Estimated by a model fitted to DFT

ML-HSE06 gives the Te_O substitutional defect paired with a single O interstitial at nearest-neighbour distance in monoclinic HfO2 in P21/c (remark: shallow levels aren't counted) a transition level above valence band (+2/0) of 2.44 eV. estimated HSE06 predicts that Sr substituting for Sn paired with the Sn monovacancy at nearest-neighbour distance in litharge-type SnO has a reaction energy gain for Sr_Sn(0) + v_Sn(-2) + h⁺ → Sr_Sn–v_Sn(-1) of 0.58 eV. ML-predicted HSE06 gives a nearest-neighbor pair of a missing As atom and a P_As substitution in zinc-blende GaAs a binding energy of the pair in charge state +1 of 0.14 eV. ML-predicted HSE06 gives the As_C-F_C pair in 4H-SiC in P63mc a binding energy for E_F pinned at the conduction band's bottom of 1.71 eV.